Learned estimates of DFT results for materials that may not exist (not first-principles results):

Calculations on amorphous As19Sb8Se40Te33 with ML-r²SCAN+D3 (remark: a learned potential made the glass) yield a predicted band gap (tail states excluded) of 1.17 eV. With ML-r²SCAN+rVV10 with HSE06 band edges, we obtain for the Rh(111)/TiO2-terminated BaTiO3(001) interface an Ec − EF at the interface of 0.33 eV. With ML-r²SCAN+U, we obtain for nickel tungsten oxide (Ni3WO6) (space group P2_1/c) an electron effective mass of 3.7 m_0. With ML-r2SCAN meta-GGA, we obtain for gallium tantalum telluride (GaTaTe2) (space group P-6m2) a plasma frequency of 2.90 eV. With ML-r²SCAN with HSE06 band edges, we obtain for C on the O site (C_O) in radium strontium oxide (RaSrO4) (space group Fmm2) (remark: further charges may be stable) an acceptor level (−/0) above Ev of 3.62 eV. With ML-r2SCAN meta-GGA, we obtain for the Pr-Au-Ga compound PrAuGa2 (space group R-3m) (remark: 4f levels left out) a predicted energy gap of 0.00 eV. Calculations on strontium lanthanum silicide (Sr2LaSi4) (space group Immm) with ML-r2SCAN meta-GGA yield a G of 42.6 GPa. Calculations on Ga-As-Se glass (32 at.% As and 32 at.% Se, balance Ga) with ML-r²SCAN+rVV10 (remark: a learned potential made the glass) yield a gravimetric density of 4.92 g cm⁻³. Calculations on scandium titanium tantalum oxide (Sc3Ti2TaO6) (space group C2/m) with ML-r2SCAN meta-GGA yield a plasma frequency of 2.41 eV. With ML-HSE06 hybrid DFT, we obtain for Sr7Pb2Be6Ti8O31 (space group C2) a predicted energy gap of 3.53 eV. Calculations on Na8Mg4Hg3CaP8 (space group P-4) with ML-r2SCAN meta-GGA yield an ion-clamped dielectric constant (r²SCAN) of 7.96. Calculations on a (001)-oriented surface of silver cadmium tin selenide (Ag2CdSnSe4) (space group P2/m) with ML-r2SCAN meta-GGA yield a specific surface energy of 0.32 J m-2. With ML-r2SCAN meta-GGA, we obtain for the Pt3Si–diamond(110) interface an energy per unit interface area of 3.97 J m-2. Calculations on the NaCl-type LiI(100)/wolframite-type InNbO4(110) heterointerface, lattice match 2 with ML-r²SCAN+rVV10 with HSE06 band edges yield a valence band offset Ev(LiI) − Ev(InNbO4) of 2.33 eV. With ML-HSE06 + SOC, we obtain for the CdxMg1−xTe (x = 0.6875)/CdTe heterojunction on Zn0.25Mg0.75Te(001) (remark: this method failed a lab check) a valence band offset Ev(Cd0.6875Mg0.3125Te) − Ev(CdTe) of -0.22 eV. Calculations on Ba0.5Sr0.5ZrO3/Ba0.5Pb0.5ZrO3 on Ba0.5Sr0.5Zr0.75Sn0.25O3(001) with an ML model of a dielectric-dependent hybrid + SOC (remark: this method failed a lab check) yield a valence band offset Ev(Ba0.5Sr0.5ZrO3) − Ev(Ba0.5Pb0.5ZrO3) of -0.88 eV. With ML-r²SCAN+rVV10, we obtain for amorphous Si57Ge15Ti16Zn12 oxide (remark: a learned potential made the glass) a gravimetric density of 2.88 g cm⁻³. Calculations on Na2CdTeS (space group C2/c) with ML-r²SCAN+rVV10 yield a G of 11.9 GPa. With ML-HSE06 + SOC, we obtain for InAs0.8125Sb0.1875/CdS0.0625Se0.9375 on GaSb(001) (remark: this method failed a lab check) a conduction band offset Ec(CdS0.0625Se0.9375) − Ec(InAs0.8125Sb0.1875) of 0.28 eV. With ML-r2SCAN meta-GGA, we obtain for Y4Sc3Co2Ni4Ru (space group P1) a plasma frequency of 2.03 eV. With ML-r2SCAN meta-GGA, we obtain for scandium gallium nitride (ScGa4N5) (space group R3m) (at a temperature of 300 K) an isotopically pure lattice thermal conductivity of 86 W/m-K. With ML-r²SCAN+rVV10, we obtain for monolayer SnSe2 on As(01-12) an unrelaxed work of separation W_sep of 0.35 J m-2. Calculations on S-Ge-Sb glass (29 at.% Ge and 16 at.% Sb, balance S) with an ML model of a learned potential yield a specific mass of 3.58 g cm⁻³. Calculations on V5H4NBr3 (space group C2/m) with ML-HSE06 hybrid DFT yield a predicted energy gap of 2.63 eV. Calculations on lithium tin titanium sulfide (Li4SnTiS6) (space group C2/c) with ML-r2SCAN meta-GGA yield an ion-clamped dielectric constant (r²SCAN) of 7.43. With an ML model of a dielectric-dependent hybrid + SOC, we obtain for the SrxCa1−xTiO3 (x = 0.5)/SrHfxTi1−xO3 (x = 0.25) heterojunction on KTaO3(001) (remark: this method failed a lab check) a conduction band offset Ec(SrHf0.25Ti0.75O3) − Ec(Sr0.5Ca0.5TiO3) of -0.03 eV. With ML-r²SCAN+rVV10, we obtain for hexagonal YGa2(10-11) grown on zircon-type HfSiO4(100) (remark: this method failed a lab check) a W_sep of 1.09 J m-2. With ML-r²SCAN+rVV10, we obtain for a (011)-oriented surface of cadmium beryllium selenide (CdBe2Se3) (space group Fdd2) (from the bulk band edges) an ionization potential (IP) of 6.02 eV. With ML-HSE06 hybrid DFT, we obtain for a Sc3AsO6(0001) slab (space group P3) (from the bulk band edges) an ionization potential (IP) of 6.15 eV. With ML-r2SCAN meta-GGA, we obtain for CsMgInS3 (space group Cmcm) a formation energy of -1.29 eV/atom. With ML-r²SCAN and r²SCAN+rVV10, we obtain for TlGaTe2 (thallium gallium telluride) (space group I4/mcm) a static k value of 31.3. Calculations on a Ca3Sc(CO3)F7(010) slab (space group Cmcm) (from the bulk band edges) with ML-r2SCAN meta-GGA yield an ionization potential (IP) of 7.77 eV.